# Neural-network predictions for real and hypothetical materials (not simulated directly)

With ML-r2SCAN+rVV10 shifted to the HSE06 gap, we obtain for C10H4Ca2O9 [C2/c] an Abbe number Vd of 21.

Calculations on Ca6S5Te [C2/m, monoclinic] with ML-r2SCAN+rVV10 shifted to the HSE06 gap yield an Abbe number Vd of 16.

Calculations on Au9B3H8O10Y [P-1, triclinic] with ML-r2SCAN+rVV10 shifted to the HSE06 gap yield an Abbe number Vd of 8.

Calculations on SnO(SO3) [Ima2] with ML-r2SCAN shifted to the HSE06 gap yield an Abbe number Vd of 28.

With ML-r2SCAN+rVV10 shifted to the HSE06 gap, we obtain for CaH4P2O6 [P-1] an Abbe number Vd of 75.

Calculations on ordered Mg0.5Zn0.5Se [Pna21, orthorhombic] with ML-r2SCAN with independent particles and HSE06's gap yield an Abbe number Vd of 15.

Calculations on F13KSb4 [I4/m, tetragonal] with ML-r2SCAN+rVV10 shifted to the HSE06 gap yield an Abbe number Vd of 40.

Calculations on C10H8MnO6 [C2/c] with ML-r2SCAN+rVV10 shifted to the HSE06 gap yield an Abbe number Vd of 23.

Calculations on BrGe5HIN3S [P21/c, monoclinic] with ML-r2SCAN+rVV10 shifted to the HSE06 gap yield an Abbe number Vd of 10.

Calculations on CdF10Sc2 [Pc, monoclinic] with ML-r2SCAN+U shifted to the HSE06 gap yield an Abbe number Vd of 20.

Calculations on FeGeMn2O4 [Pmn21, orthorhombic] with ML-r2SCAN+U shifted to the HSE06 gap yield an Abbe number Vd of 10.

With ML-r2SCAN shifted to the HSE06 gap, we obtain for NaTiO(AsO4) [Pnma] an Abbe number Vd of 32.

With ML-r2SCAN shifted to the HSE06 gap, we obtain for B3EuH12Rb [P21212, orthorhombic] an Abbe number Vd of 27.

With ML-r2SCAN+rVV10 shifted to the HSE06 gap, we obtain for C8H5F [P21] an Abbe number Vd of 13.

With ML-r2SCAN+rVV10 shifted to the HSE06 gap, we obtain for F3H5Li4O3 [C2, monoclinic] an Abbe number Vd of 93.

Calculations on BFe3H4Na4O12Sn3 [P-43n, cubic] with ML-r2SCAN shifted to the HSE06 gap yield an Abbe number Vd of 19.